# Surrogate-model predictions for real and hypothetical materials

Calculations on LaAl(BO3)2 (R-3) with ML-r2SCAN shifted to the HSE06 gap yield an efficiency of an ideal solar cell 0.5 μm thick by direct absorption of 0 %.
With ML-r2SCAN+rVV10, we obtain for Ca(001) in contact with LiTaO₃(112̄0) (remark: this method failed a lab check) a contact angle of 0 degrees.